Output of a DFT surrogate for real and hypothetical materials (not simulated directly):

[ML-r2SCAN+U] La1 Mg2 O8 Rh3 in No. 26: electron density of states mass = 2.28 m_e
[ML-DFT (r2SCAN)] Al2NbCo in Fm-3m: lowest plasmon = 18.7 eV